Estimated by a model fitted to DFT

ML-predicted HSE06 predicts that interstitial Co next to interstitial H in HfSiO4 in I41/amd (remark: shallow levels aren't counted) has a (4+/3+) CTL below the CBM of 6.63 eV.
ML-HSE06 predicts that the B–Sr complex (BHf–SrHf) in polar orthorhombic HfO<sub>2</sub> in Pca2<sub>1</sub>, No. 29 has a binding energy of the complex for Fermi level in the middle of the gap (energy released on pairing) of 0.55 eV.
ML-estimated HSE06 predicts that the Ga–vacancy complex (GaCa–VF) in fluorite CaF<sub>2</sub> has a binding energy of the complex for neutral defects (energy released on pairing) of 2.15 eV.
ML-predicted HSE06 gives the Be–F complex (Be<sub>i</sub>–F<sub>i</sub>) in GaP (remark: shallow levels aren't counted) a (1+/1-) CTL above the VBM of 1.7 eV.
ML-predicted HSE06 gives a substitutional O atom neighboring a vanadium interstitial defect in diamond (C) (remark: shallow levels aren't counted) a (1+/0) CTL above the VBM of 2.69 eV.
estimated HSE06 predicts that the Fe–Ni complex (Fe<sub>i</sub>–Ni<sub>i</sub>) in BN in F-43m, No. 216 has a binding energy of the complex for Fe<sub>i</sub><sup>1+</sup> + Ni<sub>i</sub><sup>1+</sup> → (Fe<sub>i</sub>-Ni<sub>i</sub>)<sup>2+</sup> (energy released on pairing) of -0.24 eV.
estimated HSE06 predicts that the F–I complex (FTe–ITe) in CdTe (remark: shallow levels aren't counted) has a (2+/0) CTL below the CBM of 0.37 eV.
ML-predicted HSE06 gives S on O's site next to interstitial H in cubic Sc2O3 in Ia-3 (remark: shallow levels aren't counted) a (3+/1+) CTL above the VBM of 1.66 eV.
surrogate HSE06 predicts that migration of the S interstitial in bixbyite Y<sub>2</sub>O<sub>3</sub> (-2 charge state) has a migration barrier of 1.7 eV.
ML-predicted HSE06 gives Nb on Si's site next to interstitial O in diamond cubic Si in Fd-3m a binding energy of the complex for Nb<sub>Si</sub><sup>0</sup> + O<sub>i</sub><sup>0</sup> → (Nb<sub>Si</sub>-O<sub>i</sub>)<sup>0</sup> (energy released on pairing) of 0.28 eV.
ML-estimated HSE06 gives V<sub>Be</sub>-mediated Hf<sub>Be</sub> diffusion in wurtzite BeO (neutral) a migration barrier of 2.43 eV.
ML-estimated HSE06 gives the Ca–Ga complex (CaGa–GaSb) in GaSb a binding energy of the complex for Fermi level at the valence band maximum (energy released on pairing) of 0.52 eV.